Rough figures, taken from calculations and perturbed at random

| compound | symmetry | case | method | remark | result |
|---|---|---|---|---|---|
| β-Ga2O3 | C2/m | C replacing an O atom next to a Ti_Ga substitution | approximate HSE06 | - | +3/+1 thermodynamic level (from VBM) 1.51 eV |
| 2H-AlN | - | 1NN complex of Zn occupying one Al site with a single Ge atom replacing Al | approximate HSE06 | - | E(0/-2) − E_VBM 5.04 eV |
| HfZrO4 | Pc | first-neighbour pair formed by Y at a site normally held by Zr and the N_O substitutional defect, an ordered alloy | approximate HSE06 | - | thermodynamic +2/+1 level above the valence band 2.1 eV |
| monoclinic HfO2 | P21/c | Al-on-Hf substitution as a nearest neighbour of the Lu_Hf substitutional defect | approximate HSE06 | the host may rearrange around Al_Hf–Lu_Hf(+1); a lower state of Al_Hf–Lu_Hf(+1) may be missing; the host may rearrange around Al_Hf–Lu_Hf(0) | transition level above valence band (+1/0) 0.72 eV |
| silicon | - | Se substituting for Si next to the Ge_Si substitutional defect | approximate HSE06 | - | position of the +2/+1 level above the VBM 1 eV |
| HfSiO4 | I41/amd | O vacancy | approximate HSE06 | some electrons of v_O(-3) may be the host's own | transition level above valence band (-2/-3) 6.81 eV |
| monoclinic ZrO2 | - | Si on the Zr site beside a C atom occupying an O site | approximate HSE06 | - | transition level for +4/+3 relative to the VBM 2.67 eV |
| wurtzite GaN | P63mc | phosphorus substituting for nitrogen next to the gallium vacancy | approximate HSE06 | P_N–v_Ga(0) can rearrange into a lower defect; P_N–v_Ga can rearrange into a lower defect | 0/-1 level, VBM-referenced 1.36 eV |
| 4H-SiC | P63mc | As replacing a Si atom paired with a V_C vacancy | approximate HSE06 | - | location of ε(0/-1) above the valence band edge 2.43 eV |
| alpha-quartz SiO2 | P3221 | nearest-neighbor pair of zirconium on the silicon site and nitrogen on the oxygen site | approximate HSE06 | - | 0/-1 ionization level above the VBM 3.43 eV |
| bulk hexagonal BN | - | complex of Mg replacing a B atom and a vacancy on the B site | approximate HSE06 | Mg_B–v_B(-1) has rearranged away from the named sites; Mg_B–v_B(-2) may not be converged; Mg_B–v_B can rearrange into a lower defect | location of ε(-1/-2) above the valence band edge 3.12 eV |
| β-Si3N4 | - | interstitial hydrogen beside a germanium atom occupying a silicon site | approximate HSE06 | some electrons of Ge_Si–H_i(-3) may be the host's own | transition level above valence band (-1/-3) 4.9 eV |
| orthorhombic Si2N2O | - | F on the O site next to P at a Si site | approximate HSE06 | - | position of the +1/0 level above the VBM 2.51 eV |
| α-Al2O3 | - | Ti replacing an Al atom next to an Y_Al substitution | approximate HSE06 | - | ε(+1/0) − E_V 4.35 eV |
| hexagonal La2O3 | - | Ge on La's site next to Zr on La's site | approximate HSE06 | Ge_La–Zr_La(0) has rearranged away from the named sites; the host may rearrange around Ge_La–Zr_La(0) | transition level above valence band (+2/0) 3.47 eV |
| wurtzite ZnO | P63mc | nearest-neighbor pair of a vacancy on the Zn site and a vacancy on the O site | approximate HSE06 | at or just beyond a band edge in HSE06 | ε(0/-2) − E_V 2.28 eV |